Machine-learning estimates, not calculations

compound & method & remark & work of separation [J m-2] \\
\hline
Pm-3m PaIr3(110) on Pnma Sr3GeO(100) & ML-predicted r2SCAN+rVV10 & this method failed a lab check: work of separation & 2.42 \\